ML-DFT-HSE06 gives Au3La2TeAs4 (P-4m2) an estimated band gap with spin-orbit coupling of 0.0 eV.